Estimates, from a fitted model

# ML-estimated lattice thermal conductivity [W/(m K)]; ML-estimated formation enthalpy [eV/atom]
GeMgS₄Tl₂ (I4̄2m) 0.68 -0.75
Be₂CaSb₂ 7.5 -0.43
La₆Mo₀.₉₂Cr₀.₀₈O₁₂ 2.1 -3.45
AgAsSe3 0.55 -0.10
Al₃Sr₃Sb₃PAs 1.6 -0.87
Nb0.8415Ta0.0085CoSb 4.4 -0.35
GaAs0.05P0.95 49 -0.51
RhTaO 9 -1.38
Ta₀.₆₄₈V₀.₁₆₂CoSb 2.8 -0.31
Cs₄Sb₂Sr 0.31 -0.68
Sc₃GeBiTe₇ 0.8 -0.90
Ga₂HgTe 0.8 -0.18
Ga₀.₉Al₀.₁Se 9 -0.89
Sn₂CuGa 2.2 -0.06
VO₁.₈₉S₀.₁₁ 3.2 -2.45
K₂ZnGeSe₄ (I4̄2m) 1.0 -0.96
Li₀.₀₆Na₀.₉₄Al₁₁O₁₇ 7.8 -3.38
YbMn2Bi2 2.7 -0.36
NiMnS₀.₂Se₁.₈ 2.0 -0.60
YNb3NiS10 3.1 -1.16
Re₀.₀₁₈₄Ba₀.₉₀₁₆Fe₄Ge₁₂.₀₄ 2.4 -0.16
FeTi₂Sb₃ 5.2 -0.43
CuOsSb₆ 2.2 -0.08
CuGe₀.₁₅Sb₂Te₀.₈₅ 2.0 -0.11
Bi₃AgZr₅ (P6₃/mcm) 2.8 -0.54
Ta₀.₄₅₃₆Nb₀.₃₅₆₄CoTe 3.3 -0.35
NRh (Pmma) 46 0.09
ZrGeRu₂ 8 -0.70
Pr₀.₉Ru₀.₄Fe₃.₆Sb₁₂ 1.2 -0.22
TiSeO 3.8 -2.18
Co₂AlSi 16 -0.55
ScTi3As2 13 -1.01